Estimated by a model fitted to DFT

## SrGa4(112) covered by HfRu(110)
estimated r2SCAN+rVV10 results
work of separation: 2.66 J/m2

## Bi2Se3O10(110) covered by CuTe(001)
estimated r2SCAN+rVV10 results
remark: this method failed a lab check: work of separation
work of separation: 0.22 J/m2

## Bi3Se4(0001) covered by Sb(0001)
estimated r2SCAN+rVV10 results
work of separation: 0.39 J/m2

## Ni3N(0001) covered by V3Sb(111)
estimated r2SCAN+rVV10 results
work of separation: 4.86 J/m2

## Ni3Ge(100) covered by LaRh(010)
estimated r2SCAN+rVV10 results
work of separation: 3.11 J/m2

## NbB2(10-11) covered by Ni3Sn4(001)
estimated r2SCAN+rVV10 results
work of separation: 2.17 J/m2

## R-3m Bi(0001) on P21/m ZrSe3(001)
estimated r2SCAN+rVV10 results
remark: this method failed a lab check: work of separation
work of separation: 0.4 J/m2

## CoSi(110) covered by ScB12(110)
estimated r2SCAN+rVV10 results
work of separation: 3.33 J/m2

## tetragonal BaTiO3(110) covered by Mo(110)
estimated r2SCAN+rVV10 results
remark: this method failed a lab check: work of separation
work of separation: 1.86 J/m2

## hexagonal GaN(10-10) covered by cubic HfO2(111)
estimated r2SCAN+rVV10 results
work of separation: 1.75 J/m2

## Rh2P(110) covered by SrTl(110)
estimated r2SCAN+rVV10 results
work of separation: 2.57 J/m2

## CdCl2(0001) covered by PrNbO4(22-1)
estimated r2SCAN+rVV10 results
work of separation: 0.44 J/m2

## ZrPtGe(101) covered by Ru5Si3(100)
estimated r2SCAN+rVV10 results
work of separation: 4.78 J/m2

## FeSe2(001) covered by YPt3(111)
estimated r2SCAN+rVV10 results
remark: this method failed a lab check: work of separation
work of separation: 2.14 J/m2

## NdHg(110) covered by ZrAl3(101)
estimated r2SCAN+rVV10 results
work of separation: 2.17 J/m2

## Pnma TiB(001) on C2/m MnPS3(001)
estimated r2SCAN+rVV10 results
remark: this method failed a lab check: work of separation
work of separation: 2.22 J/m2

## Cu(111) covered by NdCd(111)
estimated r2SCAN+rVV10 results
work of separation: 2.33 J/m2

## La(111) on B-ended TiB2(0001) (aluminium diboride structure)
estimated r2SCAN+rVV10 results
remark: this method has passed no lab check, and failed one on pairs that react
work of separation: 4.52 J/m2

## P42/mnm TaO2(100) on Cmcm CrB(010)
estimated r2SCAN+rVV10 results
work of separation: 3.47 J/m2

## CuScO2(10-10) covered by HfN(100)
estimated r2SCAN+rVV10 results
remark: this method failed a lab check: work of separation
work of separation: 1.73 J/m2

## FeCo(110) covered by YRh2(110)
estimated r2SCAN+rVV10 results
work of separation: 3.47 J/m2

## TaMoN(001) covered by HfSiS(001)
estimated r2SCAN+rVV10 results
work of separation: 0.95 J/m2

## Zn(0001)/α-cristobalite-type SiO2(001) stack
estimated r2SCAN+rVV10 results
remark: this method failed a lab check: a work of adhesion's change between two substrates
work of separation: 1.05 J/m2

## Al(111) on YF3(010) (β-YF3 structure)
estimated r2SCAN+rVV10 results
remark: this method failed a lab check: a work of adhesion's change between two substrates
work of separation: 0.26 J/m2

## Pm-3m TiRe(111) on P63mc MgTe(10-10)
estimated r2SCAN+rVV10 results
remark: this method failed a lab check: work of separation
work of separation: 2.04 J/m2

## Ti3InN(100) covered by Au(110)
estimated r2SCAN+rVV10 results
work of separation: 3.07 J/m2

## P63/mmc Ti2AlN(0001) on Fm-3m Rh(100)
estimated r2SCAN+rVV10 results
work of separation: 6.5 J/m2

## InGaAs2(001) [zincblende (100)] covered by RbN3(112)
estimated r2SCAN+rVV10 results
work of separation: 0.53 J/m2

## LaSeF(10-12) covered by Sb2Se3(100)
estimated r2SCAN+rVV10 results
work of separation: 0.4 J/m2

## MgCl2(0001) covered by SnS2(0001)
estimated r2SCAN+rVV10 results
work of separation: 0.22 J/m2

## RhSi(100) covered by PtGe2(010)
estimated r2SCAN+rVV10 results
work of separation: 2.01 J/m2

## ScS(100) covered by HoTl(100)
estimated r2SCAN+rVV10 results
work of separation: 1.86 J/m2